Machine-learning estimates, not calculations

formula & symmetry & case & theory & remark & result \\
\hline
hexagonal La2O3 & - & Na_La-S_O complex & estimated HSE06 & shallow levels aren't counted & +2/0 charge-state transition energy above the VBM 2 eV \\
HfZrO4 & Pc & Hf atom occupying a Zr site next to La on the Zr site, an ordered alloy & ML-HSE06 & - & Fermi-level-dependent binding energy at the host's own trapped hole's level 0.14 eV \\
wurtzite GaN & P63mc & 1NN complex of one N atom in an interstitial position with La on the Ga sublattice & ML-estimated HSE06 & - & binding energy for La_Ga(+1) + N_i(+2) → La_Ga–N_i(+3) 0.42 eV \\
zinc-blende GaSb & - & first-neighbour pair formed by Cl occupying one Sb site and the Si-on-Sb substitution & ML-predicted HSE06 & - & binding energy (positive if they attract) (Cl_Sb(+1) + Si_Sb(-1) → Cl_Sb–Si_Sb(0)) 0.26 eV \\
zinc-blende GaAs & - & Nb_Ga + V_Ga complex in the -1 charge state & ML-r2SCAN & - & hopping barrier for long-range diffusion 2.07 eV \\
polar orthorhombic HfO2 & - & B replacing a Hf atom paired with a vacant O site & surrogate HSE06 & shallow levels aren't counted & position of the +2/+1 level above the VBM 0.84 eV \\
InGaZnO4 & P2/m & Ca_Ga-W_In pair, an ordered alloy & surrogate HSE06 & - & binding energy (positive if they attract) (Ca_Ga(-1) + W_In(+3) → Ca_Ga–W_In(+2)) 1.06 eV \\
hafnon, HfSiO4 & - & Sn_Hf-Ti_Si pair & estimated HSE06 & shallow levels aren't counted & transition level above valence band (0/-1) 4.66 eV \\
bulk 2H-MoS2 & - & Te_int^+1 & ML-predicted HSE06 & - & activation energy for migration 0.86 eV \\
c-Si & - & complex of an Ag_Si substitution and platinum replacing a silicon atom & ML-estimated HSE06 & - & binding energy (positive if they attract) (Fermi level at the valence band's top) 1.25 eV \\
4H-SiC & - & Si_C substitutional defect immediately neighbouring Ga on the C sublattice & surrogate HSE06 & - & binding energy of the pair in charge state 0 0.36 eV \\
zinc-blende ZnTe & - & C on Te's site next to C on Te's site & ML-HSE06 & shallow levels aren't counted & 0/-2 thermodynamic level (from VBM) 0.61 eV \\
cassiterite (SnO2) & - & Ge_Sn-Li_i pair & ML-predicted HSE06 & - & binding energy of the +1 complex 0.18 eV \\
quartz (SiO2) & P3221 & one N atom in place of a host O atom immediately neighbouring N at an interstitial site & surrogate HSE06 & shallow levels aren't counted & transition level above valence band (+1/0) 2.74 eV \\
GeO2 & P3121 & vanadium migration by the interstitial mechanism, α-quartz, charge +1 & ML-estimated r2SCAN & - & migration barrier 1.11 eV \\
MgO & Fm-3m & +3 state of interstitial Br atoms, rock-salt & estimated r2SCAN & - & hopping barrier for long-range diffusion 2.33 eV \\
fluorite CaF2 & - & complex of one Si atom in place of a host Ca atom and Ag substituting for Ca at nearest-neighbour separation & estimated HSE06 & - & association energy for Ag_Ca(+1) + Si_Ca(+2) → Ag_Ca–Si_Ca(+3) 0.14 eV \\
β-Si3N4 & - & Al_Si-Ga_N complex & ML-predicted HSE06 & - & complex binding energy, Al_Si(-1) + Ga_N(-2) → Al_Si–Ga_N(-3) -1.3 eV \\
alpha-Ge & - & beryllium replacing a germanium atom next to a missing germanium atom & ML-predicted HSE06 & shallow levels aren't counted & ε(-1/-2) referenced to the valence band edge 0.31 eV \\
β-Ga2O3 & C2/m & Sb_Ga substitution paired with a nickel atom at an interstitial site & ML-estimated HSE06 & shallow levels aren't counted & transition level below conduction band (+3/+2) 1.93 eV \\
monoclinic ZrO2 & - & F on the O site next to W on the Zr site & ML-estimated HSE06 & - & equilibrium binding energy at the host's own trapped hole's level -0.38 eV \\
AlAs & - & Ge on interstitial sites in charge state +1, zinc-blende & estimated r2SCAN & - & migration barrier 0.88 eV \\
zinc-blende GaP & F-43m & S atom occupying a P site beside substitutional Ca on the Ga sublattice & estimated HSE06 & - & neutral-state association energy 3.01 eV \\
ZnSe & - & Ta on interstitial sites with charge +5, zinc-blende & ML-estimated HSE06 & - & hopping barrier for long-range diffusion 1.97 eV \\
zinc-blende SiGe & - & nearest-neighbour pair of a single Pd atom replacing Si and an extra Si atom between lattice sites, an ordered alloy & ML-predicted HSE06 & - & complex binding energy for total charge -1 1.16 eV \\
TaN & P-6m2 & zinc migration by the vacancy mechanism, WC-type, on N's site, paired with a vacancy of N & ML-predicted r2SCAN & - & activation energy for migration 4.69 eV \\
alpha-Al2O3 & - & interstitial Cu next to interstitial Ni & ML-HSE06 & - & energy released by the reaction Cu_i(+1) + Ni_i(+2) → Cu_i–Ni_i(+3) -0.37 eV \\
alpha-SnO & P4/nmm & Na on Sn's site next to Si on Sn's site & ML-estimated HSE06 & shallow levels aren't counted & ε(0/-1) above the valence band maximum 0.1 eV \\
BAs & F-43m & 0 state of Re atom at an interstitial site, zinc-blende & ML-estimated r2SCAN & - & long-range migration barrier 2.02 eV \\
zinc-blende InP & - & As on the P sublattice paired with an extra Li atom between lattice sites at nearest-neighbour distance & ML-predicted HSE06 & - & binding energy (positive if they attract) (Fermi level at the valence band's top) 0.02 eV \\
bixbyite In2O3 & - & nearest-neighbor pair of substitutional Na on the In sublattice and a Hf_In substitution & ML-estimated HSE06 & shallow levels aren't counted & position of the +1/0 level above the VBM 0.42 eV \\
h-BN & P63/mmc & Ca_B-Lu_B pair & surrogate HSE06 & - & binding energy (positive if they attract) (Ca_B(0) + Lu_B(0) → Ca_B–Lu_B(0)) 1.3 eV \\